Estimates for ideal, clean interfaces

ML-estimated r²SCAN+rVV10 run on LaSb(100)/ScN(100) stack (remark: this method failed a lab check: work of separation) finished: ideal work of separation = 0.85 J/m²
ML-estimated r²SCAN+rVV10 run on TaS2(0001)/Pt(111) stack finished: ideal work of separation = 1.64 J/m²
ML-estimated r²SCAN+rVV10 run on Co2MnSi(110)/NdAlO3(10-14) stack (remark: this method failed a lab check: work of separation) finished: ideal work of separation = 1.37 J/m²
ML-estimated r²SCAN+rVV10 run on Fddd TiSi2(001) on Fm-3m DyH2(111) finished: ideal work of separation = 2.09 J/m²